## K2Rh2S6Ti (C2/m)
ML-DFT-r2SCAN results
electron effective mass: 1.86 electron masses

## Br2Ge11H11NO5 (P-1)
ML-r2SCAN+rVV10 results
electron effective mass: 1.57 electron masses

## HI5K6 (C2/m)
ML-r2SCAN+rVV10 results
electron effective mass: 1.07 electron masses

## CaCl12Fe2Ni3 (R-3m)
ML-r2SCAN+U results
electron effective mass: 11.1 electron masses

## Ni2CoMoO6 (Pc)
ML-r2SCAN+U results
electron effective mass: 4.9 electron masses

## BiGdO4 (P2_1/c)
ML-HSE06 with spin-orbit coupling where it matters, over all directions results
electron effective mass: 0.46 electron masses

## La4O20Si4Sm3Y (Pca2_1)
ML-r2SCAN+rVV10 results
electron effective mass: 2.9 electron masses

## BaDy2Te4 (Pnma)
ML-r2SCAN+rVV10 results
electron effective mass: 0.41 electron masses

## H8N2O4SeSi6 (P2_1/m)
ML-r2SCAN+rVV10 results
electron effective mass: 0.86 electron masses

## MgN2Si (Pna2_1), carriers: electrons
ML-HSE06 with spin-orbit coupling where it matters, over all directions results
electron effective mass: 0.37 electron masses

## Gd2O4STi (Pbcm)
ML-DFT-r2SCAN results
electron effective mass: 2.51 electron masses

## FNa (Fm-3m)
ML-HSE06+SOC results
electron effective mass: 0.54 electron masses

## BiCl6Cu2Rb (R-3)
ML-r2SCAN+rVV10 results
electron effective mass: 0.87 electron masses

## C18H32N8O2 (P2/c)
ML-r2SCAN+rVV10 results
electron effective mass: 4.5 electron masses

## NaTlAgRhF8 (P2/m)
ML-DFT-r2SCAN results
electron effective mass: 1.26 electron masses

## AgAlCdTe3 (C222_1)
ML-r2SCAN+rVV10 results
electron effective mass: 0.137 electron masses

## BiTe2 (P21)
ML-r2SCAN+rVV10 results
electron effective mass: 0.217 electron masses

## AgF4Li (I4/mcm)
ML-r2SCAN+rVV10 results
electron effective mass: 3.1 electron masses

## MgNi2O21Pd9 (I-4)
ML-DFT-r2SCAN results
electron effective mass: 1.91 electron masses

## ordered Ba0.5Sr1.5I3O2 (C2/m)
ML-r2SCAN+rVV10 results
electron effective mass: 0.60 electron masses

## Rb3Zr3V2Ag3Te6Se9 (Pm)
ML-r2SCAN+rVV10 results
electron effective mass: 1.81 electron masses

## Ca2FrNb3O10 (P-1)
ML-DFT-r2SCAN results
electron effective mass: 0.71 electron masses

## Br3Ca7Cl9Te (P3)
ML-r2SCAN+rVV10 results
electron effective mass: 1.03 electron masses

## Cl5RbTl4 (Immm)
ML-r2SCAN+rVV10 results
electron effective mass: 0.53 electron masses

## K3CuU3S8 (R-3m)
ML-r2SCAN+rVV10 results
electron effective mass: 3.4 electron masses

## C10H8N2O4Zn (P-1)
ML-r2SCAN+rVV10 results
electron effective mass: 7.2 electron masses

## Sc2W3O12 (P213)
ML-DFT-r2SCAN results
electron effective mass: 5.9 electron masses

## Mn3CaTeO6 (R-3c)
ML-DFT-r2SCAN results
electron effective mass: 0.75 electron masses

## KLiPaTe3 (Cmcm)
ML-r2SCAN+rVV10 results
electron effective mass: 10.7 electron masses

## InRhSe3 (Pnma)
ML-r2SCAN+rVV10 results
electron effective mass: 0.81 electron masses

## F7K3Mn (Cm)
ML-r2SCAN+U results
electron effective mass: 13.6 electron masses

## BaF7Sr2 (C2/m)
ML-DFT-r2SCAN results
electron effective mass: 14.5 electron masses